Machine-learning estimates, not calculations

We ran ML-r2SCAN+rVV10 on the RuAl(111) [Pm-3m]/Pd(100) [Fm-3m] interface and found that its work of separation per unit area is 4.4 J m-2.

When I4/mmm MoSi2(110) on Fm-3m ThO2(111) is calculated with ML-r2SCAN+rVV10 (remark: this method failed a lab check: work of separation), the work of separation per unit area is 1 J m-2.

We ran ML-r2SCAN+rVV10 on the TiPtGe(110) [F-43m]/Rb2Se(110) [Fm-3m] interface and found that its work of separation per unit area is 1.1 J m-2.

When I4/m Nb5Se4(110) on P42/nmc HfO2(001) is calculated with ML-r2SCAN+rVV10 (remark: this method failed a lab check: work of separation), the work of separation per unit area is 1.1 J m-2.